Estimates for ideal, clean interfaces

According to estimated r2SCAN+rVV10, the Ni3B(011) (Pnma)/GeTe(11-20) (R3m) interface (remark: this method failed a lab check: work of separation) has a work of separation of 2.75 J/m².
According to estimated r2SCAN+rVV10, the Ni2Si(100) (Pnma)/As2Te3(001) (C2/m) interface (remark: this method failed a lab check: work of separation) has a work of separation of 1.87 J/m².
According to estimated r2SCAN+rVV10, the TaGe2(10-11) (P6222)/Er(0001) (P63/mmc) interface has a work of separation of 3.24 J/m².
At the estimated r2SCAN+rVV10 level, P4/mbm Hf3Si2(111) on R-3m RbLuS2(10-11) (remark: this method failed a lab check: work of separation) shows a work of separation of 1.23 J/m².
At the estimated r2SCAN+rVV10 level, the Mo2C(101) (Pbcn)/Fe(111) (Im-3m) interface shows a work of separation of 4.56 J/m².
At the estimated r2SCAN+rVV10 level, Fm-3m Al(100) on R-3m Ge4As2Te7(0001) (remark: this method failed a lab check: work of separation) shows a work of separation of 0.65 J/m².
According to estimated r2SCAN+rVV10, the Zr2InN(0001) (P63/mmc)/Nb3B2(111) (P4/mbm) interface has a work of separation of 4.39 J/m².
At the estimated r2SCAN+rVV10 level, Pm-3n Cr3Si(111) on Pm-3m TbHg(111) shows a work of separation of 3.43 J/m².
At the estimated r2SCAN+rVV10 level, the LaOBr(001) (P4/nmm)/Ag3PO4(100) (P-43n) interface shows a work of separation of 0.73 J/m².
At the estimated r2SCAN+rVV10 level, I4/mmm TiGa3(112) on I41md TaAs(001) shows a work of separation of 3.97 J/m².
According to estimated r2SCAN+rVV10, the Bi(01-12) (R-3m)/Zr(0001) (P63/mmc) interface has a work of separation of 2.68 J/m².
At the estimated r2SCAN+rVV10 level, I4/mcm Ta2B(001) on I4/mcm RbN3(112) (remark: this method failed a lab check: work of separation) shows a work of separation of 0.72 J/m².